ML estimates for possibly hypothetical materials

| formula | space group | system | functional | remark | result |
|---|---|---|---|---|---|
| half-Heusler AlLiSi(311) surface | - | from the bulk band edges | ML-HSE06 | - | ionization potential (IP) 3.9 eV |
| C15H13IN2OS | No. 2 | - | ML-r²SCAN | - | average linear thermal expansion coefficient at 300 K 22 10⁻⁶/K |
| InCa2LiGe2 | No. 26 | - | ML-r²SCAN | - | bulk modulus B 47 GPa |
| SnBiBaKO6(331) surface | No. 216 | - | ML-r²SCAN | - | vacuum work function 5.5 eV |
| Na2SnGeI3Cl3 | R3 | (11-23) surface | ML-r2SCAN+rVV10 | - | surface energy γ 0.2 J/m2 |
| RhV3Ta2 | No. 194 | - | ML-r²SCAN | - | shear modulus G 90 GPa |
| InScZnTe3 | No. 11 | - | ML-r2SCAN+rVV10 | - | mh* 0.5 m_0 |
| ZrCaF5 | No. 15 | - | ML-r2SCAN+U | without LO-TO splitting | maximum zone-center phonon frequency (no LO-TO splitting) 562 1/cm |
| TcTl2Cl6 | No. 225 | - | ML-r2SCAN+rVV10 | - | mh* 2.6 m_0 |
| PtCoO2 on β-Ga2O3(-201) | - | - | ML-r²SCAN | - | interfacial energy per unit area (γ_int) 0.4 J/m2 |
| glassy (SiO2)0.717(SrO)0.214(Y2O3)0.07 | - | - | ML-r2SCAN with HSE06's shift | a learned potential made the glass; this method failed a lab check | estimated band gap energy by the Tauc method 6.5 eV |
| USeCl | No. 147 | - | ML-r²SCAN | - | estimated band-gap energy 0.2 eV |
| amorphous As73Mg27 oxynitride with 11% N | - | - | ML-r²SCAN | a learned potential made the glass | form. energy -2.0 eV per atom |
| NiF2 | No. 205 | - | ML-r2SCAN+U+rVV10 and HSE06 | - | ion-clamped dielectric constant 2.6 |
| KNO3 | No. 148 | - | ML-r2SCANh | - | static dielectric constant 4.9 |
| SnCaAsP | No. 24 | - | ML-r2SCAN and r2SCAN+rVV10 | - | ion-clamped dielectric constant 9 |
| Pt8SnGa2 | No. 12 | - | ML-r²SCAN | - | plasma frequency ωp 3.7 eV |
| CaTe2O5 | No. 14 | Te-on-Ca antisite defect, in the growth that favours it most | ML-r2SCAN with HSE06 band edges | further charges may be stable | formation energy with the Fermi level at midgap 1.2 eV |
| GaCu4P10(13-41) surface | No. 160 | - | ML-r²SCAN | - | surface energy γ 0.7 J/m2 |
| film of cubic FeSi(100) on trigonal La2O3(0001) | - | - | ML-r2SCAN+rVV10 | this method failed a lab check | work of separation 1.6 J/m2 |
| Y9Mg3V3Ga3Co3C2 | P-6m2 | - | ML-r²SCAN | - | estimated band-gap energy 0.0 eV |
| BiSnLaPSe2 | No. 8 | - | ML-r²SCAN | - | estimated band-gap energy 0.0 eV |
| NaINb2O5F6 | No. 15 | - | ML-r2SCANh | - | static dielectric constant 11 |
| ML MoSi2N4/Pb(111) | - | - | ML-r2SCAN+rVV10 | - | work of adhesion W_adh for rigid separation 0.3 J/m2 |